Surrogate-model predictions

{"formula": "P6_222 niobium digermanide (0001) on Pm-3m ScRh3(111)", "xc": "surrogate r2SCAN+rVV10", "work of separation [J/m²]": 4.3}
{"formula": "Pm-3m lanthanum tristannide (100) on P4/mmm titanium aluminide (001)", "xc": "surrogate r2SCAN+rVV10", "work of separation [J/m²]": 3.2}